Estimates for ideal, clean interfaces

formula & functional & work of separation [J/m²] \\
\hline
rhombohedral Y6WO12(11-20)/cubic CaTe(100) junction & ML-predicted r2SCAN+rVV10 & 0.88 \\
bct In(110)/orthorhombic CaAg(111) junction & ML-predicted r2SCAN+rVV10 & 1.49 \\
rutile-type RuO2(100)/bct In(110) junction & ML-predicted r2SCAN+rVV10 & 1.82 \\
Fm-3m Fe3Si(110) on P4/mcc TaTe4(110) & ML-predicted r2SCAN+rVV10 & 1.53 \\